Estimates for ideal, clean interfaces

## Cmcm Fe3Al2Si4(010) on Pm-3m VTc(110)
surrogate r2SCAN+rVV10 results
work of separation: 3.79 J m⁻²

## film of LuIr2(100) (Fd-3m) on SiO2(100) (I-42d)
surrogate r2SCAN+rVV10 results
remark: this method failed a lab check: work of separation
work of separation: 2.45 J m⁻²

## film of HoHg(110) (Pm-3m) on InGaSb2(100) (P-4m2) [zincblende (110)]
surrogate r2SCAN+rVV10 results
remark: this method failed a lab check: work of separation
work of separation: 1.63 J m⁻²

## Rh(001) on Sr-ended SrSnO3(010) (orthorhombic perovskite structure)
surrogate r2SCAN+rVV10 results
remark: this method failed a lab check: a work of adhesion's change between two substrates
work of separation: 1.23 J m⁻²

## Al-terminated LiAlO2(101) covered by Ag(111)
surrogate r2SCAN+rVV10 results
remark: this method failed a lab check: a work of adhesion's change between two substrates
work of separation: 0.91 J m⁻²

## film of LiTa3O8(110) (C2/c) on RbLuO2(10-14) (R-3m)
surrogate r2SCAN+rVV10 results
work of separation: 0.7 J m⁻²

## film of TaSi2(10-10) (P6422) on ZnF2(110) (P42/mnm)
surrogate r2SCAN+rVV10 results
remark: this method failed a lab check: work of separation
work of separation: 1.56 J m⁻²

## Pd2Si(10−11) covered by Pb(111)
surrogate r2SCAN+rVV10 results
remark: this method has passed no lab check, and failed one on pairs that react
work of separation: 1.63 J m⁻²

## film of Ti5Se4(100) (I4/m) on Ba2ZnO3(001) (C2/c)
surrogate r2SCAN+rVV10 results
remark: this method failed a lab check: work of separation
work of separation: 0.73 J m⁻²

## baddeleyite-structured HfO2(001) covered by Zr(0001)
surrogate r2SCAN+rVV10 results
remark: this method failed a lab check: a work of adhesion's change between two substrates
work of separation: 2.61 J m⁻²

## film of MgCu2(111) (Fd-3m) on KLaS2(10-14) (R-3m)
surrogate r2SCAN+rVV10 results
remark: this method failed a lab check: work of separation
work of separation: 0.98 J m⁻²

## film of Ti3AlC2(0001) (P63/mmc) on Ti3O(10-10) (P-31c)
surrogate r2SCAN+rVV10 results
work of separation: 3.44 J m⁻²

## film of Ni2Ge(001) (Pnma) on HfB2(10-11) (P6/mmm)
surrogate r2SCAN+rVV10 results
work of separation: 4.25 J m⁻²

## film of VP(10-10) (P63/mmc) on TaRuSb(100) (F-43m)
surrogate r2SCAN+rVV10 results
remark: this method failed a lab check: work of separation
work of separation: 2.82 J m⁻²

## film of MoSi2(101) (I4/mmm) on SrCuAs(10-10) (P63/mmc)
surrogate r2SCAN+rVV10 results
remark: this method failed a lab check: work of separation
work of separation: 1.56 J m⁻²

## film of SnNb2O6(100) (C2/c) on Mg2GeO4(111) (Fd-3m)
surrogate r2SCAN+rVV10 results
work of separation: 1.65 J m⁻²

## P-31m Ta2N(10-10) on P42/nmc HfO2(001)
surrogate r2SCAN+rVV10 results
remark: this method failed a lab check: work of separation
work of separation: 3.13 J m⁻²

## film of Ta2C(10-10) (P-3m1) on YP(100) (Fm-3m)
surrogate r2SCAN+rVV10 results
work of separation: 2.87 J m⁻²

## film of YAg(110) (Pm-3m) on PbSb2O6(10-12) (P-31m)
surrogate r2SCAN+rVV10 results
remark: this method failed a lab check: work of separation
work of separation: 3.96 J m⁻²

## film of RbCl(100) (Fm-3m) on K3AuO(100) (Pm-3m)
surrogate r2SCAN+rVV10 results
work of separation: 0.23 J m⁻²

## P63/m Si3N4(10-10) on P21/c Ca3WO6(10-1)
surrogate r2SCAN+rVV10 results
work of separation: 2.57 J m⁻²

## film of FeSn(20-21) (P6/mmm) on GaF3(01-12) (R-3c)
surrogate r2SCAN+rVV10 results
remark: this method failed a lab check: work of separation
work of separation: 0.57 J m⁻²

## film of ScS(100) (Fm-3m) on Fe(100) (Im-3m)
surrogate r2SCAN+rVV10 results
work of separation: 2.03 J m⁻²

## film of Zn(0001) (P63/mmc) on Hf2Si(211) (I4/mcm)
surrogate r2SCAN+rVV10 results
work of separation: 2.5 J m⁻²

## film of LaMg(110) (Pm-3m) on NbN(100) (Fm-3m)
surrogate r2SCAN+rVV10 results
work of separation: 2.11 J m⁻²

## film of ZnSnO3(11-20) (R3c) on MgF2(100) (P42/mnm)
surrogate r2SCAN+rVV10 results
work of separation: 2.08 J m⁻²

## film of TbHg(100) (Pm-3m) on Cu3VS4(100) (P-43m)
surrogate r2SCAN+rVV10 results
remark: this method failed a lab check: work of separation
work of separation: 2.54 J m⁻²

## Fm-3m NiSi2(111) on Pm-3m TmIn3(111)
surrogate r2SCAN+rVV10 results
work of separation: 1.95 J m⁻²

## film of GdVO4(110) (I41/amd) on ScVO4(100) (I41/amd)
surrogate r2SCAN+rVV10 results
work of separation: 0.88 J m⁻²

## film of SnWO4(010) (Pnna) on GeO2(10-10) (P3121)
surrogate r2SCAN+rVV10 results
work of separation: 1.54 J m⁻²

## Fm-3m Rh2P(111) on Pm-3m PdCu3(111)
surrogate r2SCAN+rVV10 results
work of separation: 2.69 J m⁻²

## film of InSe(0001) (P63/mmc) on ZrO2(100) (P42/nmc)
surrogate r2SCAN+rVV10 results
work of separation: 0.49 J m⁻²